AuAl21S32 (P-4m2)
functional: ML-HSE06
estimated bandgap: 2.19 eV

Ba2SrGe2 (Pnma), Ga on Ge's site
functional: ML-HSE06
remark: further charges may be stable
trap level E_t − E_v (0/-): 0.35 eV

tetragonal strontium calcium bismuth sulfide SrCa2Bi6S12 (I4_1/amd)
functional: ML-HSE06
estimated bandgap: 1.38 eV

rhombohedral lanthanum scandium sulfide La3ScS6 (R-3)
functional: ML-r2SCAN+rVV10
isotopically pure average lattice thermal conductivity at 300 K (r2SCAN, BTE): 3.20 W m-1 K-1

germanium(001)/NbPd3 interface
functional: ML-r²SCAN
γ_int: 0.32 J/m²

orthorhombic I3Ir3NiSn3Y4 (Pmm2)
functional: ML-r²SCAN
K_0: 42.6 GPa

VO(AsO4) (P4/n), neutral O vacancy, O-rich
functional: ML-r²SCAN
defect formation energy: 1.93 eV

Mo2Se3S (I-43m), interstitial Se, in the growth that favours it most
functional: ML-r2SCAN+rVV10 with HSE06 band edges
remark: further charges may be stable
defect formation enthalpy with the Fermi energy at midgap: 3.41 eV